Rough figures, taken from calculations and perturbed at random

Task: estimate the approximate HSE06 hybrid DFT result for the complex formed by Y incorporated on the Hf sublattice and Ta incorporated on the Hf sublattice in o-HfO2 (Pca21) (remark: some electrons of Ta_Hf–Y_Hf(-3) may be the host's own).
Answer: complex binding energy (positive means attraction) for (Ta(Hf)–Y(Hf))^-3 formed from Ta(Hf)^-2 + Y(Hf)^-1 -0.19 eV